# Neural-network predictions for real and hypothetical materials (not first-principles results)

Task: estimate the ML-r2SCAN result for AgTiBSe4 [I-4].
Answer: r2SCAN band gap without spin-orbit coupling 1.17 eV

Q: What does ML-r2SCAN shifted to the HSE06 gap give for Li$_{5}$NbO$_{5}$ [C2/m]?
A: The threshold energy for direct absorption of 10 per micrometer is 5.35 eV.

Q: What does ML-r2SCAN give for Tb2Pd2P [P-6m2]?
A: The real part of the relative permittivity at 633 nm is 3.7.

Task: estimate the ML-r2SCAN result for Tl2AlH5 [Cmcm].
Answer: Frohlich coupling strength for holes 1.95